# Values estimated by a neural network for possibly hypothetical materials (not first-principles results)

ML-r2SCAN+rVV10 with HSE06 band edges run on Sc(10-10) contact to WSe2 monolayer (remark: this method failed a lab check) finished: electron Schottky barrier = 0.8 eV
ML-r2SCAN+rVV10 with HSE06 band edges run on VSe2 contact to h-BN monolayer (remark: this method failed a lab check) finished: electron Schottky barrier = 3.9 eV
ML-r2SCAN+rVV10 with HSE06 band edges run on Sn(100) contact to BiOBr monolayer (remark: this method failed a lab check) finished: electron Schottky barrier = -0.3 eV
ML-r2SCAN+rVV10 with HSE06 band edges run on TaSe2 contact to ZrNCl monolayer (remark: this method failed a lab check) finished: electron Schottky barrier = 1.0 eV
ML-r2SCAN+rVV10 with HSE06 band edges run on Pb(100) contact to ZrS3 monolayer (remark: this method failed a lab check) finished: electron Schottky barrier = 0.1 eV
ML-r2SCAN+rVV10 with HSE06 band edges run on Sb(01-12) contact to SnSe monolayer (remark: this method failed a lab check) finished: electron Schottky barrier = 0.9 eV
ML-r2SCAN+rVV10 with HSE06 band edges run on Sb(01-12) contact to MoSSe monolayer (S side down) (remark: this method failed a lab check) finished: electron Schottky barrier = 0.2 eV
ML-r2SCAN+rVV10 with HSE06 band edges run on PtTe2 contact to ZrSe2 monolayer (remark: this method failed a lab check) finished: electron Schottky barrier = 0.2 eV
ML-r2SCAN+rVV10 with HSE06 band edges run on Mg(0001) contact to PdSe2 monolayer (remark: this method failed a lab check) finished: electron Schottky barrier = 0.9 eV
ML-r2SCAN+rVV10 with HSE06 band edges run on HfTe2 contact to GaTe monolayer (remark: this method failed a lab check) finished: electron Schottky barrier = 1.3 eV
ML-r2SCAN+rVV10 with HSE06 band edges run on Pt(100) contact to PdSe2 monolayer (remark: this method failed a lab check) finished: electron Schottky barrier = 1.0 eV
ML-r2SCAN+rVV10 with HSE06 band edges run on monolayer MoSi2N4 on TiC(100) (remark: this method failed a lab check) finished: electron Schottky barrier = 0.8 eV